# Machine-learning estimates for materials that may not exist

At the ML-r2SCAN+rVV10 with HSE06 band edges level, the α-cristobalite-type SiO₂(111)/CuAu(101) interface shows an n-type Schottky barrier of 5.1 eV.
At the ML-HSEsol level, MgHgS2 (space group R-3m) shows a static relative permittivity of 8.
According to ML-r2SCAN+U, TeMoO6 (space group R3) has a bulk modulus B0 of 76 GPa.
According to an ML model of the study of a defect (r2SCAN, against HSE06's band edges), the point defect Hᵢ in Sn₃SrO₄ (space group P6̄2c) (remark: further charges may be stable) has a defect formation energy (DFE) with EF at the center of the band gap, under defect-favoring growth conditions of 1.4 eV.
At the ML model of a dielectric-dependent hybrid + spin-orbit coupling level, the interface of SrTiO₃ with La₀.₅Y₀.₅ScO₃ grown on LaScO₃(001) (remark: this method failed a lab check) shows a CBO (La₀.₅Y₀.₅ScO₃ relative to SrTiO₃) of 2.5 eV.
At the ML-r²SCAN level, the (101̄2) surface plane of RbNiF₃ (rubidium nickel fluoride) (space group P6₃/mmc) shows a γ_surf of 0.6 J/m^2.
According to ML-r²SCAN, InCsO₂ (space group Pbca) has a predicted band gap of 2.7 eV.
At the ML-r2SCAN+rVV10 level, amorphous Ti41S37Sc12Ge10 oxide (remark: a learned potential made the glass) shows a mass density (ρ) of 3.4 g/cm3.
According to ML-r²SCAN, Ga₂ZnY₂ (space group C2/m) has a bulk modulus B0 of 77 GPa.
At the ML-r²SCAN level, a (011̄2)-oriented Al₂MnTi₃ surface (space group P3̄m1) shows a vacuum work function of 4.4 eV.
According to ML-r²SCAN, OsNbO4 (space group I41md) has a bulk resistivity at room temperature of 56 micro-ohm cm.
At the ML-r²SCAN level, a (112̄0)-oriented NbTi₃Mg₈CO₇N₄ surface (space group P3m1) shows a ΔE_Cl* (r2SCAN) of -2.7 eV.
At the ML-r2SCAN+rVV10 with HSE06 band edges level, the rutile-type SiO₂(110)/Pt(111) interface shows an n-type Schottky barrier of 4.1 eV.
According to ML-r²SCAN, PbTa2O6 (space group P-31m) has a mh of 0.6 m_0.
According to ML-r²SCAN, PdHf₃Sc₂ (space group P6₃/mmc) has a bulk resistivity at room temperature of 92 micro-ohm cm.
At the ML-HSE06 + spin-orbit coupling level, the interface of Cd₀.₃₇₅Mg₀.₆₂₅S₀.₁₈₇₅Te₀.₈₁₂₅ with Hg₀.₁₈₇₅Cd₀.₈₁₂₅Se₀.₁₈₇₅Te₀.₈₁₂₅ grown on CdTe(110) (remark: this method failed a lab check) shows a VBO (Cd₀.₃₇₅Mg₀.₆₂₅S₀.₁₈₇₅Te₀.₈₁₂₅ relative to Hg₀.₁₈₇₅Cd₀.₈₁₂₅Se₀.₁₈₇₅Te₀.₈₁₂₅) of -0.4 eV.
According to ML-HSE06 + spin-orbit coupling, the interface of In₀.₅₆₂₅Al₀.₀₆₂₅Ga₀.₃₇₅As with InGaP (In content 93.75%) grown on Zn₀.₉₃₇₅Mg₀.₀₆₂₅Te(110) (remark: this method failed a lab check) has a CBO (In₀.₉₃₇₅Ga₀.₀₆₂₅P relative to In₀.₅₆₂₅Al₀.₀₆₂₅Ga₀.₃₇₅As) of 0.3 eV.
According to ML-r²SCAN, F and Cd on each other's sites in RbTlCdF4 (space group I4mm) (charge: 0) has an E_f (close antisite pair) of 2.8 eV.
At the ML-r2SCAN0 level, TbLiF₄ (space group I4₁/a) shows a high-frequency dielectric constant of 2.2.
According to ML-r2SCAN+rVV10 with HSE06 band edges, a rhombohedral GeTe(112̄0)/monoclinic Cu₂GeSe₃(010) junction has a VBO (GeTe relative to Cu₂GeSe₃) of 0.3 eV.
According to ML-r²SCAN, AlCo₄V₂Si (space group R3̄m) (remark: without LO-TO splitting) has an ω_max(Γ) of 372 cm-1.
According to ML-r2SCAN+rVV10, the IrO₂(110)/single-layer arsenene junction has an unrelaxed separation energy per unit area of 2.1 J/m^2.
At the ML-r2SCAN+rVV10 level, Bi₃Al₂Cs₃ (space group P2₁/m) shows a shear modulus G of 8 GPa.
At the ML-RPBE level, a (110)-oriented W₂Sn₄Ni₁₈Co₄Y₃ surface (space group I4̄2m) shows a DFT-RPBE adsorption energy E_ads of C of 1.6 eV.
At the ML-r2SCAN+rVV10 level, amorphous Ti43Mg38Al19 oxide (remark: a learned potential made the glass) shows a mass density (ρ) of 3.5 g/cm3.
According to ML-r2SCAN+rVV10, amorphous (Bi₂O₃)₀.₂₆₁(Al₂O₃)₀.₁₈₈(ZrO₂)₀.₂₉(SiO₂)₀.₂₆₁ (remark: a learned potential made the glass) has a formation energy E_f of -2.6 eV per atom.
At the ML-HSE06 level, interstitial As in BiAsO4 (space group Pnma) (remark: further charges may be stable) shows an ε(0/+1) − Ev of 3.4 eV.
At the ML-r2SCAN+rVV10 level, amorphous As19Te72Se9 (remark: a learned potential made the glass) shows an elastic modulus (E) of 19 GPa.
At the ML-r²SCAN level, SnScF₅ (space group Immm) shows a conduction-band effective mass of 1.0 m_0.
According to ML-HSE06, the (101̄) surface plane of Pb₅O₄(SO₄) (4BS) (space group P2₁/c) (from the bulk band edges) has a valence band maximum below the vacuum level of 5.9 eV.
According to ML-r2SCAN with HSE06 band edges, the point defect Cl_O in ZnC₂O₄ (zinc oxalate) (space group P2₁/c) (remark: further charges may be stable) has an ε(0/+1) − Ev of 3.2 eV.
At the ML-r2SCAN with HSE06 band edges level, the point defect Fe_Al in Al₂Mo₃O₁₂ (aluminum molybdate) (space group Pbcn) (remark: further charges may be stable) shows an ε(-1/0) − Ev of 4.0 eV.